Rough figures, taken from calculations and perturbed at random.

The short answer is that the approximate r2SCAN+rVV10 with HSE06 band edges valence band offset ΔE$_{v}$ (positive if lower in MoSeS) for monolayer MoSeS stacked on monolayer PdSe$_{2}$ (remark: this method failed a lab check: barrier for holes) is -0.05 eV.
For monolayer Sb$_{2}$Te$_{2}$Se stacked on monolayer SnS$_{2}$ (remark: this method failed a lab check: barrier for holes), the valence band offset ΔE$_{v}$ (positive if lower in Sb$_{2}$Te$_{2}$Se) at the approximate r2SCAN+rVV10 with HSE06 band edges level of theory is -2.32 eV.
If you need the valence band offset ΔE$_{v}$ (positive if lower in InSe) for monolayer InSe stacked on monolayer Mo$_{x}$W$_{1-x}$S$_{2}$ (x = 0.5) (remark: this method failed a lab check: barrier for holes), approximate r2SCAN+rVV10 with HSE06 band edges gives about 0.48 eV.
Going by approximate r2SCAN+rVV10 with HSE06 band edges, the valence band offset ΔE$_{v}$ (positive if lower in WTeS) for monolayer WTeS stacked on monolayer WSSe (remark: this method failed a lab check: barrier for holes) should be about 0.76 eV.
Result for monolayer BiOCl stacked on monolayer InOBr (remark: this method failed a lab check: barrier for holes), approximate r2SCAN+rVV10 with HSE06 band edges level, valence band offset ΔE$_{v}$ (positive if lower in BiOCl): about 0.26 eV.
For the valence band offset ΔE$_{v}$ (positive if lower in WSeS) for WSeS on Mo0.75W0.25Se2 (remark: this method failed a lab check: barrier for holes), the approximate r2SCAN+rVV10 with HSE06 band edges value is 0.8 eV.
In the approximate r2SCAN+rVV10 with HSE06 band edges description of CaFI on BiOCl (remark: this method failed a lab check: barrier for holes), the valence band offset ΔE$_{v}$ (positive if lower in CaFI) is about -1.3 eV.
For a system consisting of SbI3 on MoTe2 (remark: this method failed a lab check: barrier for holes), the approximate r2SCAN+rVV10 with HSE06 band edges valence band offset ΔE$_{v}$ (positive if lower in SbI$_{3}$) is 1.63 eV.
Next is monolayer HfNBr stacked on monolayer BiTeCl (remark: this method failed a lab check: barrier for holes), where approximate r2SCAN+rVV10 with HSE06 band edges puts the valence band offset ΔE$_{v}$ (positive if lower in HfNBr) at about -0.6 eV.
